Surrogate-model predictions

Compound & Method & Remark & Work of separation W$_{sep}$ [J m-2] \\
\hline
cubic Ar(111)/orthorhombic RbO(013) & ML-estimated r²SCAN+rVV10 & - & 0.1 \\
Zn(0001) deposited on YAlO$_3$(010) (orthorhombic perovskite structure) & ML-estimated r²SCAN+rVV10 & this method failed a lab check: a work of adhesion's change between two substrates & 1.3 \\
β-Mo$_2$N(100)/monoclinic HfO$_2$(10$\bar{1}$) & ML-estimated r²SCAN+rVV10 & this method failed a lab check: work of separation & 1.5 \\
trigonal NiTe$_2$(0001)/rhombohedral SrCN$_2$(11$\bar{2}$0) & ML-estimated r²SCAN+rVV10 & this method failed a lab check: work of separation & 0.4 \\